These calculated values have been blurred a little, so none is exact.

According to approximate r²SCAN, the segregation energy from bulk Si0.5Ge0.5 for Te replacing Ge or Si at the interface between Si0.5Ge0.5 and the Si(111) substrate (0.65×10¹⁴ per cm²) (remark: the alloy is an ordered stand-in) equals -0.03 eV.
Approximate r²SCAN+rVV10 with HSE06 band edges barrier height for holes going from TiS2 to NaYS2 for the trigonal TiS2(0001)/rhombohedral NaYS2(0001) heterointerface: 0.0 eV.
For the boron–vacancy pair moving on the indium sublattice in bixbyite In2O3 (q = -3), we find the approximate HSE06 highest saddle-point energy for solute jumps to be 1.68 eV.
For a carbon-on-oxygen substitution adjacent to an arsenic-on-silicon substitution in quartz (SiO2) (P3221, trigonal) (remark: As_Si–C_O(+4) may not be converged; As_Si–C_O can rearrange into a lower defect; the host may rearrange around As_Si–C_O(+4)), approximate HSE06 gives the metastable charge-state transition level (3+/4+) referenced to the VBM as 0.51 eV.
Using approximate HSE06+SOC, we find that the barrier height for holes going from Hg0.25Zn0.75S0.1875Se0.8125 to ZnS0.875Te0.125 for the junction between Hg0.25Zn0.75S0.1875Se0.8125 and ZnS0.875Te0.125 on a (110) GaAs substrate is about 0.4 eV.
For the GB segregation energy E_seg per defect for the Cu Σ3(111) GB with interstitial S at site 3, the approximate r²SCAN (Ansatz, relaxing) value is about 0.41 eV.
Approximate r²SCAN+rVV10 with HSE06 band edges barrier height for holes going from SrNiF6 to Ag2SO4 for R-3m SrNiF6(11-20) on Fddd Ag2SO4(111): about -2.6 eV.
Going by approximate r²SCAN+rVV10 with HSE06 band edges, the barrier height for electrons going from Al2O3 to ZnSb2O6 for the tetragonal ZnSb2O6(101)/rhombohedral Al2O3(01-12) heterointerface should be about -4.90 eV.
Our approximate r²SCAN with HSE06 band edges estimate of the Schottky barrier to the conduction band for the ZnTe(001)–TaNi2Ga interface (remark: this method failed its lab check) is about 1.57 eV.
The approximate HSE06 data give the energy at the Ga site in bulk In0.5Ga0.5As relative to the main interface site for Sn in place of Ga or In at the interface of In0.5Ga0.5As on InP(001) (1.43×10¹⁴ per cm²) as 0.0 eV.
The approximate r²SCAN+rVV10 value of the separation work for a cubic ThTe(100)/tetragonal Sr2TiO4(001) junction (remark: this method failed a lab check: work of separation) is about 2.4 J/m^2.
With exchange and correlation described by approximate r²SCAN, the band offset shift (Al0.5Ga0.5As − GaAs) for the Sc-on-Al or Sc-on-Ga substitutional defect at the interface of Al0.5Ga0.5As on (001) GaAs (1.56×10¹⁴ per cm²) is about 0.03 eV.
Within approximate r²SCAN, the segregation energy from bulk Si for C incorporated on Ge or Si sites at the boundary between the Ge layer and the underlying Si(110) (0.8×10¹⁴ per cm²) comes to about -0.05 eV.
Method: approximate HSE06; property: charge-state transition level (2-/+) referenced to the VBM; structure: a missing yttrium atom adjacent to a hafnium-on-yttrium substitution in bixbyite Y2O3 (remark: the host may rearrange around Hf_Y–v_Y(+1)); value: about 1.63 eV.
Turning to a rhombohedral Ge4As2Te7(0001)/cubic PbS(111) junction, the approximate r²SCAN+rVV10 separation work amounts to 0.51 J/m^2.
The value we adopt for the approximate r²SCAN ΔE relative to the closest pair (lowest found, q = +2, d = 3.56 Å) of a missing oxygen atom adjacent to a gallium-on-aluminum substitution in α-Al2O3 (R-3c, rhombohedral) is about 0.36 eV.
In this work, the migration barrier in all three dimensions for La migration by the interstitial mechanism in BN (F-43m, zinc-blende, charge +3) (remark: In r2SCAN a form with the displaced host atom further from the guest, or the host further rearranged, lies up to 1.0 eV below the lowest compact form) at the approximate HSE06 level is 4.8 eV.
In the case of a cubic Ag(111)/cubic CaF2(111) junction (remark: this method failed a lab check: work of separation), the separation work from approximate r²SCAN+rVV10 is about 0.84 J/m^2.
